Machine-learning estimates (not simulated directly)

AlN (aluminium nitride) (No. 186), Mg_Al | ML-r2SCAN with HSE06 band edges (remark: further charges may be stable) | (0/−1) level relative to the valence band maximum 1.0 eV